Estimated by a model fitted to DFT

baddeleyite (ZrO$_2$), K interstitial neighboring a vanadium interstitial / ML-predicted HSE06 (remark: shallow levels aren't counted) / trap level E$_t$ − E$_v$ (0/−): 5.02 eV
zincblende GaSb (#216), diffusion of interstitial Br, -1 charge state / ML-r2SCAN / migration barrier: 1 eV
C (Fd-3m), Be on C's site next to Cu on C's site / estimated HSE06 / binding energy of the complex (Be$_{\mathrm{C}}$ (q = -2) + Cu$_{\mathrm{C}}$ (q = -1) → (Be$_{\mathrm{C}}$-Cu$_{\mathrm{C}}$) (q = -3), positive = bound): 0.17 eV
4H-SiC (#186), (C$_{\mathrm{i}}$ + Ni$_{\mathrm{i}}$) complex / ML-predicted HSE06 / binding energy of the complex (C$_{\mathrm{i}}$ (q = +1) + Ni$_{\mathrm{i}}$ (q = 0) → (C$_{\mathrm{i}}$-Ni$_{\mathrm{i}}$) (q = +1), positive = bound): 1.39 eV
CuAu-I ordered In$_{0.5}$Ga$_{0.5}$As, (Ag$_{\mathrm{Ga}}$ + Li$_{\mathrm{i}}$) complex, ordered alloy / surrogate HSE06 (remark: shallow levels aren't counted) / trap level E$_t$ − E$_v$ (0/−): 0.08 eV
2H-MoS2 (P63/mmc), La on Mo's site next to a vacancy of S / ML-estimated HSE06 / binding energy of the complex (La$_{\mathrm{Mo}}$ (q = +1) + V$_{\mathrm{S}}$ (q = 0) → (La$_{\mathrm{Mo}}$-V$_{\mathrm{S}}$) (q = +1), positive = bound): 1.41 eV
monoclinic HfO$_2$ (#14), (Al$_{\mathrm{Hf}}$ + Sr$_{\mathrm{Hf}}$) complex / ML-HSE06 / binding energy of the complex (neutral defects, positive = bound): 1.73 eV
hexagonal La$_2$O$_3$ (#164), diffusion of interstitial I, +3 charge state / surrogate r2SCAN / migration barrier: 1.4 eV
ordered Hf$_{0.5}$Zr$_{0.5}$O$_2$ (#7), (Ge$_{\mathrm{Zr}}$ + V$_{\mathrm{Zr}}$) complex, ordered alloy / ML-HSE06 (remark: shallow levels aren't counted) / trap level E$_t$ − E$_v$ (−/2−): 1.76 eV
cubic Y$_2$O$_3$, (Cu$_{\mathrm{Y}}$ + Mg$_{\mathrm{Y}}$) complex / estimated HSE06 / binding energy of the complex (Cu$_{\mathrm{Y}}$ (q = 0) + Mg$_{\mathrm{Y}}$ (q = -1) → (Cu$_{\mathrm{Y}}$-Mg$_{\mathrm{Y}}$) (q = -1), positive = bound): 0.66 eV
α-quartz GeO2 (P3121), Sr on Ge's site next to interstitial H / ML-estimated HSE06 (remark: shallow levels aren't counted) / trap level E$_t$ − E$_v$ (0/−): 2.08 eV
InGaZnO4 (P2/m), Si on Ga's site next to Zr on Ga's site, an ordered alloy / ML-estimated HSE06 / binding energy of the complex (Si$_{\mathrm{Ga}}$ (q = +1) + Zr$_{\mathrm{Ga}}$ (q = +1) → (Si$_{\mathrm{Ga}}$-Zr$_{\mathrm{Ga}}$) (q = +2), positive = bound): -0.13 eV
rocksalt ZrN (#225), V$_{\mathrm{N}}$-mediated Re$_{\mathrm{N}}$ diffusion / surrogate r2SCAN / migration barrier: 3.95 eV
rhombohedral LaAlO$_3$ (#167), (Y$_{\mathrm{Al}}$ + O$_{\mathrm{i}}$) complex / ML-estimated HSE06 (remark: shallow levels aren't counted) / trap level E$_t$ − E$_v$ (2+/+): 0.51 eV
wurtzite GaN (P63mc), Na on Ga's site next to interstitial F / ML-HSE06 / binding energy of the complex (Na$_{\mathrm{Ga}}$ (q = -2) + F$_{\mathrm{i}}$ (q = -1) → (Na$_{\mathrm{Ga}}$-F$_{\mathrm{i}}$) (q = -3), positive = bound): -0.28 eV
alpha-Al$_2$O$_3$ (#167), (Li$_{\mathrm{Al}}$ + N$_{\mathrm{i}}$) complex / ML-predicted HSE06 / binding energy of the complex (Li$_{\mathrm{Al}}$ (q = 0) + N$_{\mathrm{i}}$ (q = +2) → (Li$_{\mathrm{Al}}$-N$_{\mathrm{i}}$) (q = +2), positive = bound): 2.34 eV
zincblende BAs (#216), diffusion of interstitial Sb, -1 charge state / ML-predicted HSE06 / migration barrier: 1.67 eV
beta-Ga$_2$O$_3$, (K$_{\mathrm{Ga}}$ + Zn$_{\mathrm{Ga}}$) complex / ML-estimated HSE06 (remark: shallow levels aren't counted) / trap depth E$_c$ − E$_t$ (2−/3−): 1.92 eV
zincblende GaAs, (B$_{\mathrm{Ga}}$ + Li$_{\mathrm{Ga}}$) complex / surrogate HSE06 (remark: shallow levels aren't counted) / trap level E$_t$ − E$_v$ (0/−): 0.08 eV
sinoite (Si$_2$N$_2$O), (In$_{\mathrm{Si}}$ + Cr$_{\mathrm{i}}$) complex / surrogate HSE06 (remark: shallow levels aren't counted) / trap level E$_t$ − E$_v$ (0/−): 4.49 eV
c-In$_2$O$_3$, (P$_{\mathrm{In}}$ + Si$_{\mathrm{In}}$) complex / ML-estimated HSE06 / binding energy of the complex (Fermi level in the middle of the gap, positive = bound): 0.5 eV
rocksalt MgO (#225), diffusion of interstitial I, +1 charge state / surrogate HSE06 / migration barrier: 1.78 eV
zincblende ZnS (#216), (Ga$_{\mathrm{Zn}}$ + In$_{\mathrm{Zn}}$) complex / estimated HSE06 / binding energy of the complex (Ga$_{\mathrm{Zn}}$ (q = +1) + In$_{\mathrm{Zn}}$ (q = +1) → (Ga$_{\mathrm{Zn}}$-In$_{\mathrm{Zn}}$) (q = +2), positive = bound): -0.31 eV
zincblende ZnTe (#216), diffusion of interstitial Y, +3 charge state / ML-predicted HSE06 / migration barrier: 1.41 eV